Estimates from a network trained on simulations for possibly hypothetical materials

With ML-r²SCAN+rVV10, we obtain for monoclinic Ba₄RhTe in C2/m, monoclinic an intraband plasma frequency of 1.7 eV.
With ML-DFT-r2SCAN, we obtain for orthorhombic La₃Ni₄As₄ in Immm, orthorhombic an intraband plasma frequency of 2.4 eV.
Calculations on monoclinic Tb₁₂Co₉B₂C₉ in P2/m, monoclinic with ML-DFT-r2SCAN yield an intraband plasma frequency of 1.2 eV.
Calculations on CaIr2O5 in P21/m with ML-r²SCAN, from the Fermi surface yield a mean plasma energy ħω_p of 1.7 eV.